Ti<sub>6</sub>GaB<sub>8</sub>Pb [#166] by ML-r2SCAN => formation energy from the elements -0.89 eV atom⁻¹
TcThBr [#166], (0001) face by ML-r2SCAN+rVV10 => surface energy σ 0.13 J/m2
YBaRbBr<sub>3</sub>Cl<sub>3</sub> [#2] by ML-r2SCAN+rVV10 => effective mass of electrons 3.8 m_0
WNiO<sub>4</sub> [#65], vacancy-mediated Ni self-diffusion, ion charge: 3, path: the easiest by ML-r2SCAN+U on a learned potential's paths => migration barrier 1.90 eV
TiSi<sub>2</sub>(010) [Cmcm] deposited on MgCu<sub>2</sub>(111) [Fd-3m] by ML-r2SCAN+rVV10 (remark: this method failed a lab check) => work of separation (WoS) 3.31 J/m2
amorphous La48Hf46Sc6 oxide by ML-r2SCAN (remark: a learned potential made the glass) => total dielectric constant (electronic + ionic) 22.2
CaRu2Ni [I4/mmm], (114) surface by ML-r2SCAN => surface energy σ 1.10 J/m2
ZnNi<sub>14</sub>W [#123] by ML-r2SCAN => bare plasma frequency ω<sub>pl</sub> 2.92 eV
Hf<sub>4</sub>CuSi<sub>4</sub>–InGaP<sub>2</sub>(110) interface by ML-r2SCAN with HSE06 band edges (remark: this method failed a lab check) => Φ<sub>Bn</sub> 0.73 eV
Cs<sub>5</sub>GeP<sub>3</sub> [#62], (101) face by ML-r2SCAN+rVV10 => IP 1.85 eV
ZrMnBa<sub>3</sub>S<sub>6</sub> [#167] by ML-r2SCAN => formation energy from the elements -2.08 eV atom⁻¹
Ag3Cu2F7 [I4/mmm] by ML-r2SCAN => K<sub>0</sub> 81 GPa
FeZnLiTe<sub>3</sub> [#15], Fe<sub>Zn</sub> defect by ML-HSE06 (remark: further charges may be stable) => charge-state transition level (0/+) referenced to the VBM 0.18 eV
film of Mo(110) on YVO<sub>4</sub>(100) by ML-r2SCAN+rVV10 with HSE06 band edges => Φ<sub>Bn</sub> 0.36 eV
Ge<sub>27</sub>Si<sub>6</sub>Te<sub>25</sub>S<sub>42</sub> glass by ML-r2SCAN+rVV10 (remark: a learned potential made the glass) => energy of formation -0.21 eV atom⁻¹
Mn4Si6N12S [I-43m] by ML-r2SCAN => effective mass of electrons 4.0 m_0
Pm-3m YB6(111) on P43212 Y2Ge2O7(001) by ML-r2SCAN+rVV10 with HSE06 band edges (remark: this method failed a lab check) => Φ<sub>Bn</sub> 0.99 eV
Ag(100)/ML SnSe junction by ML-r2SCAN+rVV10 => work of separation without relaxation 0.89 J/m2
Si<sub>24</sub>Sb<sub>14</sub>Te<sub>34</sub>Se<sub>28</sub> glass by ML-r2SCAN+D3 (remark: a learned potential made the glass) => ΔE<sub>f</sub> -0.16 eV atom⁻¹
Al<sub>0.3125</sub>Ga<sub>0.6875</sub>As<sub>0.5625</sub>P<sub>0.4375</sub>–Ga<sub>0.9375</sub>Al<sub>0.0625</sub>As heterointerface, coherently strained to (001)-oriented GaAs by ML-HSE06 + SOC (remark: this method failed a lab check) => valence band offset E<sub>v</sub>(Al<sub>0.3125</sub>Ga<sub>0.6875</sub>As<sub>0.5625</sub>P<sub>0.4375</sub>) − E<sub>v</sub>(Al<sub>0.0625</sub>Ga<sub>0.9375</sub>As) -0.28 eV
glassy Ca<sub>85</sub>Y<sub>8</sub>P<sub>7</sub> by ML-r2SCAN (remark: a learned potential made the glass; the modulus is about 15% above a fully relaxed glass's) => Young's modulus 19.3 GPa
Ga7Al3 [C2/m], (100) surface by ML-RPBE => N<sub>2</sub> adsorption energy (RPBE) 0.37 eV
Bi<sub>4</sub>O<sub>7</sub>(010) [P-1] deposited on La<sub>2</sub>SiO<sub>5</sub>(10-1) [P2<sub>1</sub>/c] by ML-r2SCAN+rVV10 (remark: this method failed a lab check) => work of separation (WoS) 0.83 J/m2
In4Sn3O12 [P1], (121) surface, from the bulk band edges by ML-HSE06 => IP 8.09 eV